{"formula": "Th5Rh2O12", "sg": "C2/m", "xc": "ML-r2SCAN", "electron band mass [m_0]": 6.1}
{"formula": "C10H6N2O4S", "sg": "P-1, no. 2", "xc": "ML-r2SCAN+rVV10", "electron band mass [m_0]": 6.4}
{"formula": "HgIn2UI6", "sg": "P1", "xc": "ML-r2SCAN+U+rVV10", "electron band mass [m_0]": 15.1}
{"formula": "Na2OsF7", "sg": "R3, no. 146", "xc": "ML-r2SCAN", "electron band mass [m_0]": 30}
{"formula": "Ba16Na8La7VO48", "sg": "Cmcm", "xc": "ML-r2SCAN", "electron band mass [m_0]": 5.9}
{"formula": "CaLuThB3N6", "sg": "P-1, no. 2", "xc": "ML-r2SCAN", "electron band mass [m_0]": 1.53}
{"formula": "NaRaY(BO3)2", "sg": "R-3, no. 148", "xc": "ML-r2SCAN", "electron band mass [m_0]": 0.52}
{"formula": "NbV2O6", "sg": "P-1", "xc": "ML-r2SCAN+U", "electron band mass [m_0]": 4.4}
{"formula": "C32H16TiI2Ba8", "sg": "P-1", "xc": "ML-r2SCAN+rVV10", "electron band mass [m_0]": 2.48}
{"formula": "BiAl2Te4", "sg": "P4/nnc, no. 126", "xc": "ML-r2SCAN+rVV10", "electron band mass [m_0]": 0.94}
{"formula": "Mn3Tl2Cl8", "sg": "C2/m, no. 12", "xc": "ML-r2SCAN+U+rVV10", "electron band mass [m_0]": 1.99}
{"formula": "MgBe2Si3As3N3", "sg": "Pccm, no. 49", "case": "carriers: electrons", "xc": "ML-HSE06 with spin-orbit coupling where it matters, over all directions", "electron band mass [m_0]": 0.38}